ML-r2SCAN+rVV10 with HSE06 band edges gives the boron phosphide (110) (F4̄3m)/tristrontium silicate (101) (P4/ncc) heterointerface an E_v(film) - E_v(substrate) of 2.23 eV.